Estimated by a model fitted to DFT

{"compound": "Nb₃B₄(001)/Ca₂Si(100) stack", "method": "ML-estimated r²SCAN+rVV10", "remark": "this method failed a lab check: work of separation", "work of separation [J/m²]": 2.23}
{"compound": "Cu(111)/Ba₂PdF₆(111) stack", "method": "ML-estimated r²SCAN+rVV10", "remark": "this method failed a lab check: work of separation", "work of separation [J/m²]": 0.47}
{"compound": "Pa-3 ZnSe2(110) on F-43m CuCl(110)", "method": "ML-estimated r²SCAN+rVV10", "work of separation [J/m²]": 0.62}
{"compound": "RuAl(110) coating on TiB(210)", "method": "ML-estimated r²SCAN+rVV10", "remark": "this method has passed no lab check, and failed one on pairs that react", "work of separation [J/m²]": 4.55}
{"compound": "Fm-3m Al(110) on Pbca PdSe2(001)", "method": "ML-estimated r²SCAN+rVV10", "remark": "this method failed a lab check: work of separation", "work of separation [J/m²]": 0.94}
{"compound": "Fd-3m HfW2(110) on Pnma PtSi(101)", "method": "ML-estimated r²SCAN+rVV10", "work of separation [J/m²]": 4.53}
{"compound": "AlInP₂(100) [zincblende (110)]/SrHfO₃(001) stack", "method": "ML-estimated r²SCAN+rVV10", "work of separation [J/m²]": 1.94}
{"compound": "Pm-3n V3Sn(110) on Fm-3m Rh(111)", "method": "ML-estimated r²SCAN+rVV10", "work of separation [J/m²]": 6.15}
{"compound": "TiSi(001)/FePt(001) stack", "method": "ML-estimated r²SCAN+rVV10", "work of separation [J/m²]": 4.2}
{"compound": "I4/mcm Hf2Si(101) on P4/mmm TaRu(110)", "method": "ML-estimated r²SCAN+rVV10", "work of separation [J/m²]": 4.7}
{"compound": "Zr₃AlN(010)/LaMg(110) stack", "method": "ML-estimated r²SCAN+rVV10", "work of separation [J/m²]": 2.36}
{"compound": "R-3m BaGeF6(10-10) on Fm-3m Rb2PtCl6(100)", "method": "ML-estimated r²SCAN+rVV10", "work of separation [J/m²]": 0.44}